Predictions of a model fitted to DFT for possibly hypothetical materials (not simulated directly)

Ta2Ga4O (#139) / ML-r2SCAN+rVV10 / B0 159 GPa
Pb (#194), dilute solid solution of antimony / ML-r2SCAN+rVV10 / solution energy E_sol (elemental solute reference) 0.09 eV
W in Al at 750 K / ML-r²SCAN / segregation free energy at grain boundaries (ΔF_seg) -0.35 eV
ordered GaAgTe0.25Se1.5S0.25 (#5) / ML-r²SCAN / high-frequency dielectric constant ε∞ 7.77
MgCa3Te4 (#65) / ML-r2SCAN+rVV10 / direction-averaged phonon thermal conductivity of the isotopically pure crystal at 300 K from the Boltzmann transport equation with r2SCAN 3.8 W m⁻¹ K⁻¹
Rh2HgF6 (#227) / ML-r²SCAN / shear modulus 20.1 GPa
Si3B3O9N (#155) / ML-r²SCAN / high-frequency dielectric constant ε∞ 2.24
AgSi2GaP4 (#121) / ML-r²SCAN / heat of formation -0.20 eV/atom
film of Zn(0001) on PtCoO2(01−12) / ML-r2SCAN+rVV10 (remark: this method failed a lab check) / ideal work of separation 1.58 J/m^2
Au3Sc3Sb4 (#220) / ML-r2SCAN, quasi-harmonic to first order / mean linear thermal expansion coefficient at 300 K from r2SCAN 15.0 ppm/K
PdGeAs4 (P21/c), (30-2) surface / ML-r²SCAN / surface formation energy 0.70 J/m^2
glassy Ge6Sb30Te64 (at.%) / ML-r2SCAN+rVV10 (remark: a learned potential made the glass) / energy of formation 0.02 eV/atom
cubic Nb3Ge(110)/orthorhombic AlInN2(010) [wurtzite (10-10)] interface / ML-r2SCAN+rVV10 with HSE06 band edges (remark: this method failed a lab check) / electron barrier height 0.43 eV
double perovskite PtZnLa2O6, aluminum substitutional on zinc / ML-DD-RSH-CAM (remark: further charges may be stable) / charge-state transition level (0/-) referenced to the VBM 3.22 eV
AlCe3SbCl3(100) surface (#11) / ML-r²SCAN / electron work function 3.30 eV
SrH8C6NCl (#5) / ML-r2SCAN+rVV10 / hole effective mass mp* 3.4 m₀
hexagonal Ru(10-10)/monoclinic HfZrO4(001) [ferroelectric hafnia (100)] interface / ML-r2SCAN+rVV10 with HSE06 band edges (remark: this method failed a lab check) / electron barrier height 1.94 eV
Ni3Al2Si3 (P4/nmm) / ML-r²SCAN / shear modulus 79 GPa
cubic ZnS(110) on an antiperovskite K3OI(110) substrate, coincidence cell 2 / ML-r2SCAN+rVV10 with HSE06 band edges / hole barrier from ZnS into K3OI -2.92 eV
SnMgN2(116) surface (#115), from the bulk band edges / ML-r²SCAN / ionisation energy 5.44 eV
interface of Zn0.8125Cd0.1875Se with MgS0.5Se0.5, (001) orientation, at the in-plane lattice constant of InP / ML-HSE06 + spin-orbit coupling (remark: this method failed a lab check) / hole barrier from Zn0.8125Cd0.1875Se into MgS0.5Se0.5 1.12 eV
Na15Sb5Se6S9O5 (#8) / ML-r2SCAN+rVV10 / direction-averaged phonon thermal conductivity of the isotopically pure crystal at 300 K from the Boltzmann transport equation with r2SCAN 0.62 W m⁻¹ K⁻¹
glassy Nb2O5–CaO–SiO2 (47.1 mol% Nb2O5, 47.1 mol% CaO, 5.9 mol% SiO2) / ML-r2SCAN with HSE06's shift (remark: a learned potential made the glass; this method failed a lab check) / predicted Tauc optical gap 4.46 eV
YMg6Ni6 (Immm) / ML-GGA-PBEsol / intrinsic resistivity at 300 K 16.6 μΩ-cm
glassy Al2O3–B2O3–SiO2 (42.7 mol% Al2O3, 39.1 mol% B2O3, 18.2 mol% SiO2) / ML-r2SCAN+rVV10 (remark: a learned potential made the glass) / volumetric mass density 2.47 g cm⁻³
SnRh4Mn3 (#139) / ML-r²SCAN / B0 184 GPa
film of Pb(001) on LaScO3(100) / ML-r2SCAN+rVV10 with HSE06 band edges / electron barrier height 2.38 eV
LaNiO3 (P63/mmc), O migration by the vacancy mechanism, path: the easiest / ML-r2SCAN on a learned potential's paths / migration barrier Em 0.73 eV
film of K(110) on YAlO3(100) / ML-r2SCAN+rVV10 (remark: this method failed a lab check) / ideal work of separation 0.55 J/m^2
In0.9375Ga0.0625As0.875P0.125/In0.5625Ga0.4375P on InP(001) / ML-HSE06 + spin-orbit coupling (remark: this method failed a lab check) / electron barrier from In0.9375Ga0.0625As0.875P0.125 into In0.5625Ga0.4375P 0.57 eV
Pd2Hf2N (#166) / ML-r²SCAN / predicted band gap 0.00 eV
NH4SnPO4·6H2O (#31) / ML-r2SCAN+U+rVV10 / hole effective mass mp* 13.4 m₀